The following values are all machine-learning estimates of the named functional's results, rather than calculations or measurements. Some random noise has been added.

The ML-estimated DFT-HSE06 data give the stepwise interstitial binding energy for an interstitial Zn atom held at the dopant-decorated vacancy TeV in diamond cubic Si (Fd-3m) (remark: all defects neutral) as 5.0 eV.
The ML-estimated DFT-HSE06 binding energy (positive if they attract) (between neutral defects) for Ca on a lattice site complexed with Ru on a lattice site (Ca<sub>Ge</sub>–Ru<sub>Ge</sub>) in α-germanium is 1.4 eV.
For a system consisting of an interstitial Li atom sitting between the Sn film and the Si (111) surface (remark: an idealized interface), the ML-estimated DFT-r2SCAN segregation energy is -0.7 eV.
The predicted E_bind (neutral pair from neutral constituents, isolated defects minus complex) for a complex of bromine incorporated on the oxygen sublattice and nitrogen incorporated on the oxygen sublattice (Br_{O}–N_{O}) in corundum (alumina), using ML-estimated DFT-HSE06, is about 5.0 eV.
Note on an interstitial Cl atom at the SiGe (110) face beneath a layer of V5Si3 (remark: an idealized interface): dopant segregation energy with ML-estimated DFT-r2SCAN is -2.5 eV.
Our ML-estimated r2SCAN+rVV10 estimate of the relaxed separation work for ZrSiO4 (100) (zircon type) covered first with N at a dose of 5.1e14 cm^-2 and then with Rh (111) (remark: this method failed a lab check: a work of adhesion's change between two substrates) is about 0.8 J/m².
For the film-substrate work of separation (including relaxation, with the impurity remaining on the surface where it is more stable) of an overlayer of Bi (0001) on W-ended W2B (001) (CuAl2 type) with 8.1 atoms/nm² of H at the buried interface (remark: this method has passed no lab check, and failed one on pairs that react), ML-estimated r2SCAN+rVV10 yields 2.0 J/m².
Result for interstitial Al next to interstitial C in β-Ga2O3 (C2/m), ML-estimated DFT-HSE06 level, association energy for neutral defects (energy cost of separating the pair): 0.7 eV.
Note on a Se–Si defect pair (Se$_{Ge}$–Si$_{Ge}$) in Ge: pairing energy for neutral pair from neutral constituents (isolated defects minus complex) with ML-estimated DFT-HSE06 is about 0.1 eV.
For the interstitial detachment energy (cost of moving the added interstitial far from the cluster, all species neutral) for the complex formed when one vanadium atom in an interstitial position joins a vacancy with four As on neighbouring lattice sites in diamond cubic Si, the ML-estimated DFT-HSE06 value is about 1.58 eV.
Going by ML-estimated DFT-r2SCAN, the interface segregation energy (lowest-energy interface site minus semiconductor bulk site) for the Ag_i defect sitting between the Hf5Ge3 film and the Si (110) surface (remark: an idealized interface) should be -2.7 eV.
The ML-estimated DFT-HSE06 functional places the pairing energy (isolated defects minus complex) for neutral pair from neutral constituents for Sn-site Al neighboring O-site N in rutile tin(IV) oxide at 0.4 eV.
For a complex of interstitial tungsten and chromium at the hafnium position in monoclinic HfO2, we find the ML-estimated DFT-HSE06 complex binding energy for neutral pair from neutral constituents (energy released on pairing) to be 6.74 eV.
Based on ML-estimated DFT-r2SCAN, the best-site segregation energy (interface minus semiconductor interior) for an extra Zr atom between lattice sites sitting between the LaSe film and the SiGe (001) surface (remark: an idealized interface) is estimated at -2.08 eV.
Next is a substitutional Ga atom at the interface that Si (111) forms with Hf5Ge3 (Mn5Si3 type) (remark: an idealized interface), where ML-estimated DFT-r2SCAN puts the bulk-to-interface segregation energy at about -0.79 eV.
For substitutional indium next to the chlorine interstitial (In_Ge–Cl_i) in Ge, we find the ML-estimated DFT-HSE06 binding energy Eb (neutral pair from neutral constituents, positive = bound) to be about 0.9 eV.
For the E_bind for neutral defects (> 0 is attractive) of an Al-on-In substitution neighboring a Se-on-O substitution in bixbyite diindium trioxide, ML-estimated DFT-HSE06 yields 0.33 eV.
